Estimates, from a fitted model

For each compound: ML-estimated lattice constant a [Angstrom]; ML-estimated Debye temperature Θ_D [K]; ML-estimated Young modulus [gigapascals]; ML-estimated fusion temperature [K]
K4Ag7Sn2 (space group #166) is 6.52, 160, 33.2, 845
Ge0.1Lu6Mo0.9O12 (space group #148) is 9.85, 390, 192, 2190
NdRuAs (space group #109) is 4.916, 260, 120, 1912
Sr0.85Ca0.15WO4 (space group #88) is 5.496, 310, 87, 1668
Pb0.8Cd0.2Te (space group #225) is 6.89, 170, 57, 1110
Ti4Fe2C (space group #227) is 11.59, 500, 227, 1732
BaPt2Ge0.8As1.2 (space group #123) is 4.484, 210, 88, 1468
ZnH6C4Al3F (space group R-3c) is 7.59, 460, 59, 806